Surrogate-model predictions

## cubic RbCl (110) covered by tetragonal Hf2Si (211)
ML-predicted r2SCAN+rVV10 results
remark: this method failed a lab check: work of separation
work of separation: 0.6 J/m²